Machine-learning estimates, not calculations

HfO₂ (P2₁/c), migration of the C_{O}–V_{O} pair, monoclinic, doubly positive by ML-predicted DFT (r2SCAN) => migration barrier 2.27 eV
4H-SiC (P63mc), Al on Si's site next to Li on C's site by ML-hybrid DFT (HSE06) => binding energy (positive if they attract) (Al_Si(-1) + Li_C(+2) → Al_Si–Li_C(+1)) 1.58 eV